Surrogate-model predictions for materials that may not exist (not first-principles results)

formula  method  result
Na$_4$OI$_2$(001) (I4/mmm)/SiO$_2$(100) (P4$_1$2$_1$2) heterostructure  ML-r2SCAN+rVV10 with HSE06 band edges  valence band lineup (Na$_4$OI$_2$ measured from SiO$_2$) 3.73 eV
Pnma BaCl2(001) on Pnma SrZrO3(001)  ML-r2SCAN+rVV10 with HSE06 band edges  valence band lineup (BaCl$_2$ measured from SrZrO$_3$) -0.61 eV
CaHCl(001) (P4/nmm)/SiO$_2$(100) (P4$_1$2$_1$2) heterostructure  ML-r2SCAN+rVV10 with HSE06 band edges  valence band lineup (CaHCl measured from SiO$_2$) 1.97 eV
I4/mmm BaO2(001) on F-43m GaAs(100)  ML-r2SCAN+rVV10 with HSE06 band edges  valence band lineup (BaO$_2$ measured from GaAs) -1.87 eV
P63/mmc LiO(10-10) on Cc Ga2Se3(010)  ML-r2SCAN+rVV10 with HSE06 band edges  valence band lineup (LiO measured from Ga$_2$Se$_3$) -0.16 eV
ZnGa$_2$O$_4$(111) (Fd$\bar{3}$m)/CuBr(100) (F$\bar{4}$3m) heterostructure  ML-r2SCAN+rVV10 with HSE06 band edges  valence band lineup (ZnGa$_2$O$_4$ measured from CuBr) -2.28 eV
CdCl$_2$(0001) (R$\bar{3}$m)/ScAl$_3$N$_4$(010) (Cm) [wurtzite (11-20)] heterostructure  ML-r2SCAN+rVV10 with HSE06 band edges  valence band lineup (CdCl$_2$ measured from ScAl$_3$N$_4$) -2.77 eV
Bi$_2$O$_2$S(110) (Pnnm)/CaF$_2$(110) (Fm$\bar{3}$m) heterostructure  ML-r2SCAN+rVV10 with HSE06 band edges  valence band lineup (Bi$_2$O$_2$S measured from CaF$_2$) 4.12 eV
Fd-3m Ca2Nb2O7(110) on Fd-3m ZnGa2O4(100)  ML-r2SCAN+rVV10 with HSE06 band edges  valence band lineup (Ca$_2$Nb$_2$O$_7$ measured from ZnGa$_2$O$_4$) 1.87 eV
CaB$_2$O$_4$(001) (Pbcn)/SrSnO$_3$(001) (Pnma) heterostructure  ML-r2SCAN+rVV10 with HSE06 band edges  valence band lineup (CaB$_2$O$_4$ measured from SrSnO$_3$) 0.07 eV
K₂PtCl₄(001) [P4/mmm]/InSe(0001) [R3m] heterojunction  ML-r2SCAN+rVV10 with HSE06 band edges  valence band lineup (K$_2$PtCl$_4$ measured from InSe) 0.45 eV
C2/m As2Te3(001) on Pbcn BiVO4(001)  ML-r2SCAN+rVV10 with HSE06 band edges  valence band lineup (As$_2$Te$_3$ measured from BiVO$_4$) 2.97 eV
ZnSiO$_3$(100) (C2/c)/BaGeO$_3$(001) (P2$_1$2$_1$2$_1$) heterostructure, lattice match 2  ML-r2SCAN+rVV10 with HSE06 band edges  valence band lineup (ZnSiO$_3$ measured from BaGeO$_3$) 0.22 eV
BaZnF$_4$(010) (Cmc2$_1$)/InGaAs$_2$(100) (P$\bar{4}$m2) [zincblende (110)] heterostructure, lattice match 2  ML-r2SCAN+rVV10 with HSE06 band edges  valence band lineup (BaZnF$_4$ measured from InGaAs$_2$) -5.13 eV
CdSe(110) (F$\bar{4}$3m)/Sr$_3$P$_2$O$_8$(01$\bar{1}$2) (R$\bar{3}$m) heterostructure  ML-r2SCAN+rVV10 with HSE06 band edges  valence band lineup (CdSe measured from Sr$_3$P$_2$O$_8$) 2.23 eV
PbI$_2$(0001) (P6$_3$mc) [4H polytype]/CsPbCl$_3$(110) (Pm$\bar{3}$m) heterostructure  ML-r2SCAN+rVV10 with HSE06 band edges  valence band lineup (PbI$_2$ measured from CsPbCl$_3$) -1.22 eV